# Predictions of a model fitted to DFT for known or invented materials

crystal; space group; system; method; remark; valence band maximum below the vacuum level [eV]
(221) rutile FeO₂ surface; -; from the bulk band edges; ML-r²SCAN; -; 7.1
AlGaSb2; I-42d; (110) surface, from the bulk band edges; ML-HSE; -; 5.0
(110) Y₂MnHfO₆ surface; P2₁/c; from the bulk band edges; ML-HSE; -; 5.0
(001) Ca₂GaAgSeO₃ surface; Pmmn; from the bulk band edges; ML-r²SCAN; -; 5.0
YO(OH); P2₁/m; (100) face, from the bulk band edges; ML-HSE; -; 6.0
PtSnO₄(CO₂); P6₃mc; (0001) face, from the bulk band edges; ML-HSE; -; 9.1
Ge5Si11; Cm; (20-1) surface, from the bulk band edges; ML-r²SCAN; -; 4.9
(001) Ra₈DyScOs₂O₁₆ surface; P2/m; from the bulk band edges; ML-r2SCAN+U; 4f levels left out; 2.2
(103) AgZn₂InTe₄ surface; I-42m; from the bulk band edges; ML-HSE; -; 5.5
(01-15) Ba₆LaY(BO₃)₆ surface; R-3; from the bulk band edges; ML-r²SCAN; -; 5.5
ZnPtS2; P-4m2; (001) surface, from the bulk band edges; ML-HSE; -; 5.5
(101) Ca₂CoF₇ surface; Pnma; from the bulk band edges; ML-r2SCAN+U; -; 8.5
(001) Ba₄MgIn₂Se₆F₄ surface; Cmce; from the bulk band edges; ML-HSE; -; 5.5
Cr2S9; P-1; (12-2) surface, from the bulk band edges; ML-r2SCAN+rVV10; -; 5.3
K2PbZnO4; P2/c; (11-1) surface, from the bulk band edges; ML-HSE; -; 5.2
(110) Au₂S surface; Pn-3m; from the bulk band edges; ML-HSE; -; 6.7